A fitted model's guesses for known or invented materials

With ML-r2SCAN+U, we obtain for NbCoO₄ in I4₁md (evaluated at temperature T = 300 K) a lattice thermal diffusivity of 3.45 mm²/s. With ML-DFT (r2SCAN), we obtain for WZnNi2 in I4/mmm a reflectance (dip in reflectance) of 52.3 %. With ML-DFT (r2SCAN), we obtain for CoNi₃Rh₃ in Cmcm a reflectance (650 nm) of 72.4 %. With ML-r2SCAN+rVV10 shifted to the HSE06 gap, we obtain for O15H10N2S in P-1 a birefringence at long wavelengths of 0.153.